These calculated values have been blurred a little, so none is exact

monoclinic HfO2 (P2_1/c, no. 14), Y-Cu pair (Y_Hf–Cu_i); approximate HSE06; (0/-2) transition level above the valence band 4.76 eV
α-Al2O3 (R-3c), La on Al's site; approximate HSE06; (+2/+1) double donor level above the valence band 0.3 eV
4H-SiC (P63mc), Ge on Si's site next to Mg on Si's site; approximate HSE06; (0/-1) acceptor level above the valence band 0.54 eV
HfZrO4 (hafnium zirconium oxide) (Pc, no. 7), Ta on the Hf site (Ta_Hf), modeled as an ordered alloy; approximate HSE06; (+1/0) donor level above the valence band 4.8 eV
α-quartz SiO2, vacancy-Li pair (Va_Si–Li_i); approximate HSE06 (remark: the host may rearrange around v_Si–Li_i(+1); the host may rearrange around v_Si–Li_i(0)); (+1/0) donor level above the valence band 1.6 eV
monoclinic ZrO2, La-Sc pair (La_Zr–Sc_Zr); approximate HSE06 (remark: the host may rearrange around La_Zr–Sc_Zr(0)); (0/-2) transition level above the valence band 1.2 eV